Cu₂SiS₂C (space group Cmc2₁, orthorhombic), temperature: 300 K; ML-DFT-r2SCAN; cutoff frequency for 50% of the phonon heat transport: 45 cm⁻¹
CdZnSi2As4 (space group I-4), at 300 K; ML-DFT-r2SCAN; cutoff frequency for 50% of the phonon heat transport: 38 cm⁻¹
Sr₃AlRhO₆ (space group R-3c, rhombohedral), temperature: 300 K; ML-DFT-r2SCAN; cutoff frequency for 50% of the phonon heat transport: 79 cm⁻¹
RaCaMgSb₂ (space group Cmc2₁, orthorhombic), temperature: 300 K; ML-r2SCAN+rVV10; cutoff frequency for 50% of the phonon heat transport: 34 cm⁻¹
La2OTe2 (space group P21/c), at 300 K; ML-DFT-r2SCAN; cutoff frequency for 50% of the phonon heat transport: 35 cm⁻¹
ZrV3O9 (space group Cc), at 300 K; ML-r2SCAN+U; cutoff frequency for 50% of the phonon heat transport: 53 cm⁻¹
LaGeAsO₂ (space group Cmcm, orthorhombic), temperature: 300 K; ML-DFT-r2SCAN; cutoff frequency for 50% of the phonon heat transport: 60 cm⁻¹
K₃Zn₂AgCl₈ (space group Fmm2, orthorhombic), temperature: 300 K; ML-r2SCAN+rVV10; cutoff frequency for 50% of the phonon heat transport: 28 cm⁻¹
Ca4In2AsPN8 (space group I-4), at 300 K; ML-DFT-r2SCAN; cutoff frequency for 50% of the phonon heat transport: 57 cm⁻¹
YPN₂ (space group C2/c, monoclinic), temperature: 300 K; ML-DFT-r2SCAN; cutoff frequency for 50% of the phonon heat transport: 75 cm⁻¹
LiMnInSe₃ (space group Cm, monoclinic), temperature: 300 K; ML-r2SCAN+rVV10; cutoff frequency for 50% of the phonon heat transport: 34 cm⁻¹
BaLu₂MgFe₂O₈ (space group I-42d, tetragonal), temperature: 300 K; ML-DFT-r2SCAN; cutoff frequency for 50% of the phonon heat transport: 45 cm⁻¹
ordered Hg₀.₁₂₅Cd₀.₈₇₅S (space group F-43m, cubic), temperature: 300 K; ML-r2SCAN+rVV10; cutoff frequency for 50% of the phonon heat transport: 41 cm⁻¹
Sr₅ZrPa₄O₁₇ (space group Cmce, orthorhombic), temperature: 300 K; ML-DFT-r2SCAN; cutoff frequency for 50% of the phonon heat transport: 53 cm⁻¹
KNaF2 (space group P63/mmc), at 300 K; ML-r2SCAN+rVV10; cutoff frequency for 50% of the phonon heat transport: 83 cm⁻¹
Li₂ZnGeO₄ (lithium zinc orthogermanate) (space group Pmn2₁, orthorhombic), temperature: 300 K; ML-DFT-r2SCAN; cutoff frequency for 50% of the phonon heat transport: 67 cm⁻¹
Y₂MnO₄(PO₄) (space group I-4m2, tetragonal), temperature: 300 K; ML-r2SCAN+U; cutoff frequency for 50% of the phonon heat transport: 81 cm⁻¹
Sr₂LaIrO₆ (space group R-3, rhombohedral), temperature: 300 K; ML-DFT-r2SCAN; cutoff frequency for 50% of the phonon heat transport: 63 cm⁻¹
Ca2ZnSbP (space group P21/m), at 300 K; ML-r2SCAN+rVV10; cutoff frequency for 50% of the phonon heat transport: 41 cm⁻¹
ordered Ba₂.₂₅Ca₀.₇₅PbF₈ (space group I-42d, tetragonal), temperature: 300 K; ML-DFT-r2SCAN; cutoff frequency for 50% of the phonon heat transport: 30 cm⁻¹
InAlCO (space group P6₃mc, hexagonal), temperature: 300 K; ML-DFT-r2SCAN; cutoff frequency for 50% of the phonon heat transport: 85 cm⁻¹
VClBr (space group Pmmn), at 300 K; ML-r2SCAN+U+rVV10; cutoff frequency for 50% of the phonon heat transport: 62 cm⁻¹
AlF₃ (aluminium trifluoride) (space group R-3c, rhombohedral), temperature: 300 K; ML-r2SCAN+U; cutoff frequency for 50% of the phonon heat transport: 155 cm⁻¹
CaIn₂ZrO₆ (space group Pmmn, orthorhombic), temperature: 300 K; ML-DFT-r2SCAN; cutoff frequency for 50% of the phonon heat transport: 58 cm⁻¹